Rough figures, taken from calculations and perturbed at random

alpha-alumina (R$\bar{3}$c), Zr$_{Al}$–Cl$_{O}$ pair by approximate HSE (remark: Cl_O–Zr_Al(-1) has rearranged away from the named sites; the host may rearrange around Cl_O–Zr_Al(-1)) -> charge-state transition level (0/-1) referenced to the VBM 7.68 eV
ordered Hf$_{0.5}$Zr$_{0.5}$O$_2$ (Pc), Sr$_{Hf}$–C$_{O}$ pair, ordered alloy phase by approximate HSE -> charge-state transition level (-2/-3) referenced to the VBM 3.59 eV
monoclinic hafnium oxide, N$_{O}$–Ca$_{Hf}$ pair by approximate HSE (remark: the host may rearrange around N_O(+3)) -> complex binding energy for Ca$_{Hf}^{-2}$ + N$_{O}^{+3}$ ⇌ (Ca$_{Hf}$–N$_{O}$)$^{+1}$ (positive if bound) 2.12 eV
rutile tin dioxide (P4$_2$/mnm), Zn$_{Sn}$–N$_{O}$ pair by approximate HSE (remark: N_O(+4) may not be converged; the host may rearrange around N_O(+4)) -> complex binding energy for N$_{O}^{+4}$ + Zn$_{Sn}^{-1}$ ⇌ (N$_{O}$–Zn$_{Sn}$)$^{+3}$ (positive if bound) 6.31 eV
4H-silicon carbide (P6$_3$mc), C$_{i}$–P$_{Si}$ pair by approximate HSE -> complex binding energy for neutral pair from neutral constituents (positive if bound) 1.99 eV
bixbyite scandium oxide, interstitial Hf diffusion, 2+ charge state, unpaired electrons: 2 by approximate r²SCAN -> migration energy (E$_m$) for three-dimensional transport 2.3 eV
monoclinic gallium oxide, C$_{O}$–Be$_{Ga}$ pair by approximate HSE (remark: Be_Ga–C_O(+5) has rearranged away from the named sites; Be_Ga–C_O(+5) may not be converged) -> charge-state transition level (+5/+3) referenced to the VBM 2.63 eV
gallium nitride, F$_{i}$–Mg$_{Ga}$ pair by approximate HSE (remark: Mg_Ga–F_i can rearrange into a lower defect; F_i can rearrange into a lower defect) -> complex binding energy for neutral pair from neutral constituents (positive if bound) 1.79 eV